MoZnMg2O6(001) surface (space group I4/m); an ML model of the study of adsorption in HSE06+D4 (starting from r2SCAN's structures); OH adsorption energy (HSE06+D4): 1.50 eV
Zn17Ba2(11-20) surface (space group R-3m); an ML model of the study of adsorption in HSE06+D4 (starting from r2SCAN's structures); CO adsorption energy (HSE06+D4): -0.85 eV
PdCu4Tb(111) surface (space group F-43m); ML-RPBE; Ead of O using RPBE: -0.88 eV
InBiO3(211) surface (space group Pm-3m); an ML model of the study of adsorption in HSE06+D4 (starting from r2SCAN's structures); ΔE_Cl* (HSE06+D4): -0.04 eV